Estimates, from a fitted model

For each compound: ML-estimated fundamental gap [eV]; ML-estimated highest optical phonon frequency [cm-1]
Cu1 Ge1 K1 Se3 = 1.52 300
MgZnHg2Te4 = 1.00 270
GaSb0.988N0.012 (F-43m, #216) = 0.58 290
Na0.24Zn0.76Ge1.2Ga0.8N3 (P6_3mc, #186) = 3.06 830
CrNbO3.92S0.08 (P4_2/mnm, #136) = 2.27 840
In2 Se1 Te3 Tl2 = 0.80 200
Cl6Cs3La0.1Pr0.9 = 6.25 250
Gd1 Lu5 S10 Sr1 = 2.37 340